C2HN3PbS (Pbca) / ML-r²SCAN+rVV10 / estimated E_gap 2.67 eV
PtRhIn (#127) / ML-r2SCAN / ħω_p (r²SCAN) 4.47 eV
β-AlGaO3/β-Al0.75Ga1.25O3 on β-Al0.25Ga1.75O3(−201) / an ML model of a dielectric-dependent hybrid+SOC (remark: this method failed a lab check) / valence band step from the second layer to the first layer -0.07 eV
Ag5AlS4 (#5) / ML-r²SCAN+rVV10 (remark: without LO-TO splitting) / highest Γ-point phonon frequency 444 1/cm